Surrogate-model predictions

## ferroelectric orthorhombic HfO2, F_O substitution beside Cu at a Hf site
surrogate HSE06 results
binding energy of the complex formed via Cu_Hf(-1) + F_O(+1) → Cu_Hf–F_O(0): 0.82 eV